# Surrogate-model predictions for known or invented materials (not first-principles results)

We ran ML-r²SCAN+rVV10 with HSE06 band edges on Al_Zn in Be1 Te2 Zn1 (No. 115) (in the growth that favours it most) (remark: further charges may be stable) and found that its defect formation energy with EF halfway between the VBM and CBM is 0.56 eV.